Provenance: each value below was estimated by a machine-learned model emulating the named method, and none was calculated or measured. Some random noise has been added.

The ML-estimated HSE06 total binding energy (energy released on assembling the neutral cluster from isolated neutral defects) for a monovacancy with one Se and one Zn substituted in its first shell in Ge (Fd-3m) is 3.19 eV.
The cumulative binding energy that ML-estimated HSE06 assigns to a vacancy decorated with two Se and one Be on adjacent substitutional sites in germanium (remark: all defects neutral) is 5.3 eV.
Estimated binding energy (drop in energy from two distant neutral defects to one neutral pair) for the nearest-neighbour configuration of the Ba_Si substitutional defect and the S-on-Ge substitution in SiGe (F-43m) (ML-estimated HSE06): 3.1 eV.
ML-estimated HSE06 | Sr on the Ge sublattice and the P-on-Ge substitution in adjacent positions in the SiGe lattice | binding energy (neutral pair relative to its separate neutral parts, positive if bound) | 1.57 eV
With the ML-estimated HSE06 functional, the binding energy (cost of moving the two defects far apart, all species neutral) for a defect pair in germanium with substitutional P next to the Sn-on-Ge substitution works out to 0.8 eV.
In ML-estimated HSE06, the pair binding energy (neutral charge states, negative if unbound) associated with the first-neighbour pair formed by substitutional Cr on the Ge site and one O atom in place of a host Si atom in SiGe is 2.5 eV.
